Surrogate-model predictions

P6/mmm YB2(10-11) on Pmn21 Cu2MgSiS4(010) was studied in ML-r2SCAN+rVV10 (remark: this method failed a lab check: work of separation), where its work of separation W_sep equals 1.42 J m⁻². YCu₅(101̄0) on Cd(0001) was studied in ML-r2SCAN+rVV10, where its work of separation W_sep equals 1.83 J m⁻². TaGe₂(0001) on Ni₃Si(100) was studied in ML-r2SCAN+rVV10, where its work of separation W_sep equals 4.62 J m⁻². Within ML-r2SCAN+rVV10, the TiAl(101)/B-terminated CuAl2-structured Mo₂B(001) interface (remark: this method has passed no lab check, and failed one on pairs that react) is found to have a work of separation W_sep of 4.34 J m⁻². Within ML-r2SCAN+rVV10, BiI₃(0001) on hexagonal ZnS(0001)A [4H polytype] is found to have a work of separation W_sep of 0.56 J m⁻². PtSi(101) on hexagonal CdSe(101̄0) was studied in ML-r2SCAN+rVV10 (remark: this method failed a lab check: work of separation), where its work of separation W_sep equals 1 J m⁻². Ni₃Sn₄(100) on RbTmO₂(0001) was studied in ML-r2SCAN+rVV10 (remark: this method failed a lab check: work of separation), where its work of separation W_sep equals 0.51 J m⁻². the Ca(111)/TaN-terminated ε-Fe2N-structured Ta₂N(101̄1) interface was studied in ML-r2SCAN+rVV10 (remark: this method has passed no lab check, and failed one on pairs that react), where its work of separation W_sep equals 2.08 J m⁻². Ni₃Se₂(011̄2) on TiO₂(110) (P4₂/mnm) was studied in ML-r2SCAN+rVV10 (remark: this method failed a lab check: work of separation), where its work of separation W_sep equals 0.32 J m⁻². YIr₂(100) on HfB₂(0001) was studied in ML-r2SCAN+rVV10, where its work of separation W_sep equals 5.21 J m⁻². the Pd(001)/C40-structured TaSi₂(101̄1) interface was studied in ML-r2SCAN+rVV10 (remark: this method has passed no lab check, and failed one on pairs that react), where its work of separation W_sep equals 4.44 J m⁻². Pm-3m LiTl(111) on P42/nmc HfO2(001) was studied in ML-r2SCAN+rVV10 (remark: this method failed a lab check: work of separation), where its work of separation W_sep equals 1.04 J m⁻². Within ML-r2SCAN+rVV10, P63/mmc BN(0001) on Fddd RuAl2(111) is found to have a work of separation W_sep of 0.37 J m⁻². SrF₂(111) on YVO₄(100) was studied in ML-r2SCAN+rVV10, where its work of separation W_sep equals 0.88 J m⁻². Within ML-r2SCAN+rVV10, Zr₅Ge₃(101̄0) on Pd(100) is found to have a work of separation W_sep of 4.96 J m⁻². Within ML-r2SCAN+rVV10, HfTe₅(021) on Mo(110) is found to have a work of separation W_sep of 2.36 J m⁻².